Calculated results with some random noise added

Q: What does approximate HSE06 give for the S-Ta pair (S_O–Ta_Hf) in monoclinic hafnium oxide (remark: a level of S_O–Ta_Hf may be missing)?
A: The binding energy Eb for S_O^{2+} + Ta_Hf^{+} -> (S_O-Ta_Hf)^{3+} (energy released on pairing) is -0.23 eV.

Q: What does approximate HSE06 give for Hf on Si's site next to a vacancy of Si in alpha-quartz SiO2 in P3221 (remark: Hf_Si–v_Si can rearrange into a lower defect)?
A: The binding energy Eb for neutral pair from neutral constituents (energy released on pairing) is 2.17 eV.